ML estimates for materials that may not exist:

HfScAlOx glass (Hf:Sc:Al = 83:14:3) was studied in ML-r2SCAN+rVV10 (remark: a learned potential made the glass), where its density equals 8.71 g/cm^3. Within ML-r2SCAN+rVV10, SiSrZrOx glass (Si:Sr:Zr = 65:19:16) (remark: a learned potential made the glass) is found to have a density of 3.22 g/cm^3. Within ML-r2SCAN+rVV10, Bi–B glass (21 at.% Bi and 79 at.% B) (remark: a learned potential made the glass) is found to have a density of 6.79 g/cm^3. Within ML-r2SCAN+rVV10, amorphous Zr63La31Ta6 oxide (remark: a learned potential made the glass) is found to have a density of 5.93 g/cm^3. Within ML-r2SCAN+rVV10, SiAlPOx glass (Si:Al:P = 52:38:10) (remark: a learned potential made the glass) is found to have a density of 2.42 g/cm^3. Hf–B–P glass (3 at.% Hf, 92 at.% B and 5 at.% P) was studied in ML-r2SCAN meta-GGA (remark: a learned potential made the glass), where its density equals 5.13 g/cm^3. HfTaZnWOx glass (Hf:Ta:Zn:W = 46:35:12:7) was studied in ML-r2SCAN+rVV10 (remark: a learned potential made the glass), where its density equals 8.21 g/cm^3. Within ML-r2SCAN+rVV10, Si-Hf-O-N glass (cation ratio Si:Hf = 72:28, N/(N+O) = 0.2) (remark: a learned potential made the glass) is found to have a density of 4.34 g/cm^3. amorphous La75Sc25 oxide was studied in ML-r2SCAN+rVV10 (remark: a learned potential made the glass), where its density equals 5.79 g/cm^3. Within ML-r2SCAN meta-GGA, amorphous Ni45B55 (remark: a learned potential made the glass) is found to have a density of 6.74 g/cm^3. BSiCaOx glass (B:Si:Ca = 34:34:32) was studied in ML-r2SCAN+rVV10 (remark: a learned potential made the glass), where its density equals 2.55 g/cm^3. As–Te–Se glass (21 at.% As, 33 at.% Te and 46 at.% Se) was studied in ML-r2SCAN+rVV10 (remark: a learned potential made the glass), where its density equals 4.92 g/cm^3.